Properties predicted by machine learning for possibly hypothetical materials

Cu3VSeS3 (R3m, #160) | ML-r²SCAN | real part of the refractive index: 2.7
CsNa2MgGa2Br11 (C2/m) | ML-r²SCAN and r²SCAN+rVV10 | real part of the refractive index: 1.7
PbFeF6 (R-3, #148) | ML-HSE06 | real part of the refractive index: 1.7
BaAg2SnSe3S (P1, #1) | ML-HSE06 | real part of the refractive index: 2.5
InF3 (R-3c, #167) | ML-HSE06 | real part of the refractive index: 1.47
AgInSeTe (I212121, #24) | ML-r²SCAN, of the electrons alone, at long wavelengths | real part of the refractive index: 3.0
InScO4 (P2/c, #13) | ML-r²SCANh, of the electrons alone, at long wavelengths | real part of the refractive index: 2.0
SnPb2O4 (P42/mbc) | ML-r²SCAN | real part of the refractive index: 2.2
YTiPb3NO6 (P-1, #2) | ML-HSE06 | real part of the refractive index: 2.4
RbBaC3N7O4 (P3m1, #156) | ML-HSE06 | real part of the refractive index: 1.63
CaZnPtO4 (Imma, #74) | ML-r²SCAN | real part of the refractive index: 2.2